Properties predicted by machine learning for real and hypothetical materials (not simulated directly)

C$_{8}$H$_{10}$O$_{8}$P$_{2}$U [P2$_{1}$/c] by ML-r²SCAN+rVV10 -> energy separation between the two lowest conduction bands 0.00 eV
TcK$_{5}$O$_{6}$ [C2/m] by ML-r²SCAN -> energy separation between the two lowest conduction bands 0.23 eV
Ti$_{3}$Ni$_{2}$O$_{8}$ [P6$_{3}$mc] by ML-r²SCAN -> energy separation between the two lowest conduction bands 0.03 eV
Ag$_{16}$Mg$_{3}$GeS$_{8}$ [Cc] by ML-r²SCAN -> energy separation between the two lowest conduction bands 0.37 eV